Estimates, from a fitted model

Columns: ML-estimated band-gap energy [electronvolts]; ML-estimated thermal conductivity κ [W/(m K)]; ML-estimated static dielectric constant
GeTe2S6 (R3) is 1.86, 1.36, 16.7
Sr<sub>2</sub>Zn<sub>0.97</sub>In<sub>0.03</sub>N<sub>2</sub> is 1.52, 3.00, 14.4
Cu2ZnSnS0.7Se3.3 is 1.12, 2.32, 12.8
Bi2Se2.9S0.1 is 0.50, 0.84, 93
Zr<sub>2</sub>O<sub>3</sub> (zirconium sesquioxide) is 0.60, 9.0, 18.0
YLuO<sub>3</sub> is 5.89, 4.68, 16.9
Ag<sub>2</sub>Tl<sub>2</sub>SeS<sub>3</sub> is 1.28, 0.51, 15.8
Fe7AsO10 is 1.57, 3.55, 14.3